Estimates, from a fitted model

Table. ML-estimated elastic constant C33 [GPa].
magnesium phosphide MgP<sub>2</sub>: 86
BaSbF: 55
ON0.197B1.773: 133
rubidium copper bromide RbCuBr<sub>3</sub>: 35.4
W9Se11: 59
CsLiSeO<sub>4</sub>: 46.5
P63/mmc SeZn2: 81
SnC (tin monocarbide): 244
YZnO3: 233
Al<sub>11</sub>C<sub>6</sub>N<sub>3</sub>: 356
YBrO: 43.9
Sr(HO)<sub>2</sub> (P-3m1, trigonal): 35.2
ZnTiF<sub>6</sub> (zinc fluorotitanate): 90
K3GdS3: 49.8
LaTeF: 93
Ca<sub>2</sub>CuBr<sub>2</sub>S<sub>2</sub>: 53
CsC: 44.3
As<sub>0.3</sub>Sb<sub>0.7</sub>: 44.8
Mn3Pb: 144
zirconium iron fluoride Zr<sub>2</sub>FeF<sub>11</sub>: 94
manganese indium silver selenide MnIn<sub>3</sub>Ag<sub>3</sub>Se<sub>7</sub>: 68
ordered CaWSe<sub>2.5</sub>S<sub>0.5</sub>: 92
KNaScGa<sub>3</sub>Te<sub>7</sub>: 40.1
Mg0.063Ti0.0032Zr0.0599Al0.874N: 325